# Machine-learning estimates for possibly hypothetical materials (not simulated directly)

We ran ML-r2SCAN+U+rVV10 on rhombohedral KCeMnWO6 (#160) and found that its shear modulus μ is 58 GPa. We ran ML-DFT (r2SCAN) on tetragonal Hf4Ta4VIr12C7 (#115) and found that its Drude plasma frequency is 3.11 eV. When monoclinic Ba8SrCaHf (#12) is calculated with ML-DFT (r2SCAN), the estimated Eg is 0.00 eV. When trigonal TlMnAs3Se6 (#159) is calculated with ML-DFT (r2SCAN), the electron effective mass is 0.80 m_e. When the (20-25) facet of rhombohedral Sm2Pt3Si (#166) is calculated with ML-DFT (r2SCAN), the work function Φ is 3.23 eV. When YGa on AlSb(110) is calculated with ML-DFT (r2SCAN), the interface energy is -0.08 J/m². When crystalline Au3NbC4 on amorphous HfO2 is calculated with ML-DFT (r2SCAN) (remark: a learned potential made the glass), the unrelaxed W_sep is 1.45 J/m². We ran ML-hybrid DFT (HSE06) on V3Cr2Bi2AsO15 (P42nm) and found that its optical dielectric constant is 5.61. When monoclinic C12H10CdN6O3 (#4) (calculated at 300 K) is calculated with ML-r2SCAN+rVV10, the lattice thermal conductivity without isotope scattering is 1.18 W/(m·K). When monolayer GaSe on Co(10-10) is calculated with ML-r2SCAN+rVV10 with HSE06 band edges (remark: this method failed a lab check), the ΦBn is 0.76 eV. When the (001) facet of monoclinic HfMgMn2Se2O11 (#5) (from the bulk band edges) is calculated with ML-r2SCAN+U, the VBM depth below vacuum is 6.38 eV. When BaCa2Rh (Cmcm) is calculated with ML-DFT (r2SCAN), the incompressibility is 22.4 GPa. We ran ML-DFT (r2SCAN) on amorphous 35.1Y2O3·64.9SiO2 (remark: a learned potential made the glass) and found that its energy of formation (E_form) is -3.40 eV per atom. When bilayer TlSiTe3 is calculated with ML-r2SCAN+rVV10 (remark: this method failed a lab check), the work of separation is 0.307 J/m². We ran ML-DFT (r2SCAN) on Ca3Zn4Al7 (C2/m) and found that its estimated Eg is 0.00 eV. When the Ba0.5Pb0.5TiO3/PbHf0.5Ti0.5O3 heterojunction, (001) orientation, at the in-plane lattice constant of Ca0.5Pb0.5Hf0.25Sn0.75O3 is calculated with an ML model of a dielectric-dependent hybrid + spin-orbit coupling (remark: this method failed a lab check), the VBM of the first layer relative to the second layer is -0.18 eV. When monoclinic Rb2BaSrIn2O8 (#11) is calculated with ML-r2SCAN+U, the electron effective mass is 0.71 m_e. When the (010) facet of monoclinic GaAlTeSe2 (#9) is calculated with ML-r2SCAN+rVV10, the VBM depth below vacuum is 5.67 eV. We ran ML-r2SCAN+U and HSE06 on tetragonal Ba2VTaO6 (#139) and found that its ε(0) is 29.2. When a RuAl(110)/SrS2(112) stack is calculated with ML-r2SCAN+rVV10 (remark: this method failed a lab check), the work of separation is 1.99 J/m². We ran ML-r2SCAN+rVV10 with HSE06 band edges on P42/mmc PtS(110) on P63mc PbI2(0001) [4H polytype] and found that its VBM of the film relative to the substrate is 1.25 eV. We ran ML-r2SCAN+rVV10 with HSE06 band edges on Br on Te's site in GeSb2Te4 (R3m) (remark: further charges may be stable) and found that its acceptor ionization energy (0/-) is 0.37 eV. We ran ML-HSE06 + spin-orbit coupling on ZnS0.125Se0.875/ZnSe0.875Te0.125 on GaAs(001) (remark: this method failed a lab check) and found that its VBM of the first layer relative to the second layer is -0.31 eV. We ran ML-DFT (r2SCAN) on Au2Ga on α-Ga2O3(0001) and found that its interface energy is 0.74 J/m².